Estimates, from a fitted model

For each compound: ML-estimated linear coefficient of thermal expansion [10⁻⁶/K]; ML-estimated Debye temperature θ_D [K]; ML-estimated highest Γ-point phonon frequency [cm-1]; ML-estimated bulk modulus [GPa]
Ti₀.₈₇Nb₀.₁₃ (Cmcm) = 9.4 330 267 105
Na₃InSe₃ = 24.5 190 243 22.6
Li₃Cd₃In₂P₅ = 14.6 310 337 58
Zn₀.₉₅Hg₀.₀₅Cr₂Se₄ = 8.9 260 301 77
Na3NiH5 = 31.0 420 1492 26.1
Dy₂Hf₂Mn₃S₁₃ = 11.6 290 386 60
Rb₂Be₃Ca₂F₁₂ = 21.8 360 833 37.7
Cs₁₂ZnFe₈O₁₉ = 17.5 250 693 48.2
Ca₀.₉Ba₀.₁Al₂Si₂O₈ = 5.6 560 1093 93
Sm0.47Nd0.53InO3 = 9.6 410 626 160
NaC₈ = 12.0 600 1589 99
Si13S3 = 5.5 460 540 58
Ge2Br2O = 23.5 160 717 14.6
CsN (I4₁/acd) = 32.9 120 1291 14.2
Ir₀.₃₆Mn₀.₆₄ = 11.5 370 279 164
PrN₂ = 12.1 400 1196 133
TeBr₄ = 36.0 110 226 10.4
SmW₂ = 6.5 240 246 155
ErNb₃SnIr = 8.1 280 268 157
Ba3Ca2In2Ge2O10 = 11.3 330 684 90
Be₀.₁Mg₀.₉Ag₀.₉₅Sb (I-4c2) = 20.5 220 276 54
Nb₂H = 8.7 370 1056 178
Li₀.₀₈Cd₁.₀₁O₁.₉S₀.₁ = 14.3 300 980 101
Zr₂N₂O = 6.9 550 715 209